Learned estimates of DFT results for real and hypothetical materials.

Calculations on glassy Ti$_{0.77}$B$_{0.23}$O$_{1.89}$ with ML-DFT (r2SCAN) (remark: a learned potential made the glass) yield a static relative permittivity of 22.

With ML-DFT (r2SCAN), we obtain for glassy In$_{0.58}$Te$_{0.42}$ (remark: a learned potential made the glass) a static relative permittivity of 30.